ML-r2SCAN meta-GGA predicts that Al₄Pt₃La₂Si₂ (space group No. 65) has a formation energy from the elements of -1.05 eV per atom.
ML-r2SCAN meta-GGA gives O and S on each other's sites in TiOS (space group P213) (charge: 0) a ΔE for site exchange of a nearby atom pair of 2.03 eV.
an ML model of the study of a defect (r²SCAN+rVV10, against HSE06's band edges) predicts that a fluorine-for-selenium substitution in Be₄TeSe₃ (space group No. 121) (remark: further charges may be stable) has an E_form (mid-gap Fermi level, growth conditions favoring the defect) of 2.16 eV.
ML-r2SCAN meta-GGA predicts that Mn₃Ge (space group No. 225) has an average linear thermal expansivity at T = 300 K of 18.9 10⁻⁶/K.
ML-r²SCAN+rVV10 gives MoO₈V₂ (100) (space group No. 14) (from the bulk band edges) an E_vac − E_VBM of 8.64 eV.
ML-r²SCAN with HSE06's shift predicts that amorphous Ge₂₃P₁₁Te₅₀Se₁₆ (remark: a learned potential made the glass; this method failed a lab check) has a predicted band gap energy by the Tauc method of 0.69 eV.
ML-r2SCAN meta-GGA gives the (110) surface of Cr8Co (space group Pmmm) a surface energy per unit area of 2.53 J m-2.
ML-HSE06 hybrid DFT predicts that Rh₂NiZnRb₃F₁₅ (space group No. 62) has an ε∞ of 2.53.
ML-r2SCAN meta-GGA gives a pair of Mo_Fe and Fe_Mo antisite defects in ferric molybdate (Fe₂Mo₃O₁₂) (space group No. 60) (charge: 0) a ΔE for site exchange of a nearby atom pair of 3.42 eV.
ML-r²SCAN+rVV10 gives Hf₃N₂ (01-12) (space group No. 167) a surface energy per unit area of 2.53 J m-2.
ML-r2SCAN meta-GGA gives the Hf₃Rh₅/AlGaN₂(10-10) interface an interface energy of 1.20 J m-2.
ML-r²SCAN+rVV10 gives tetragonal TiSb₂(110) on top of rhombohedral LaCuO₂(11-20), fit 2 (remark: this method failed a lab check) a W_sep of 1.19 J m-2.
ML-r²SCAN+rVV10 with HSE06 band edges gives Fm-3m Al(111) on Pnma NdBO3(101) (remark: this method failed a lab check; 4f levels left out) a φBn of 2.29 eV.
ML-r2SCAN meta-GGA gives a neutral vacancy on the nickel sublattice in Co₇Ni₃Sb₆Pd (space group No. 194) (in the nickel-rich limit) an energy of formation of 0.27 eV.
ML-GGA-PBEsol predicts that Co2WSn6 (space group C222) has an incompressibility of 117 GPa.
ML-r2SCAN meta-GGA predicts that a-ZrO₂ with a Sr₃Ir metal gate (remark: a learned potential made the glass) has a work of adhesion Wad for rigid separation of 2.72 J m-2.
ML-r2SCAN meta-GGA predicts that AgPdMg₂ (210) (space group No. 225) has a surface energy per unit area of 1.20 J m-2.
ML-r²SCANh predicts that Pd₂CdMgLi₄S₈ (space group No. 8) has a static dielectric constant κ of 11.7.
ML-r²SCAN+D3 predicts that amorphous Si₄₇Ge₁₆S₂₁Te₁₆ (remark: a learned potential made the glass) has a formation energy per atom of -0.13 eV per atom.
ML-r2SCAN meta-GGA predicts that In₅AlYb (space group No. 123) has an intrinsic resistivity at 300 K of 16.0 μΩ cm.
ML-r²SCAN+rVV10 with HSE06 band edges gives Pm-3m YZn(110) on Pnma MoO3(100) (remark: this method failed a lab check) a φBn of 0.17 eV.
ML-r2SCAN meta-GGA gives amorphous W81Ga19 (remark: a learned potential made the glass) a gravimetric density of 16.50 g/cm3.
an ML model of the study of a defect (r²SCAN, against HSE06's band edges) gives Mg on Y's site in YAl3N4 (space group Amm2) (remark: further charges may be stable) an E_form (mid-gap Fermi level, growth conditions favoring the defect) of -0.65 eV.
ML-r²SCAN+rVV10 with HSE06 band edges predicts that cubic LaH₂(110) deposited on orthorhombic BaSi₂O₅(100) (remark: this method failed a lab check) has a φBn of 0.89 eV.